{"formula": "K₂TlVS₄", "sg": "I-42m", "xc": "ML-r2SCAN+SOC", "spin-splitting energy ΔE (CB) [meV]": 0}
{"formula": "TlYSe₂", "sg": "R-3m", "xc": "ML-r2SCAN+rVV10 and r2SCAN", "average ħω_LO [meV]": 21}
{"formula": "IrSbS", "sg": "Pca21", "xc": "ML-r2SCAN shifted to the HSE06 gap", "direct optical absorption onset E_onset at 10 μm⁻¹ [eV]": 2.7}
{"formula": "C₁₆H₁₈I₂N₂OZn", "sg": "P-1", "xc": "ML-r2SCAN+rVV10", "mh* (DOS) [mₑ]": 7}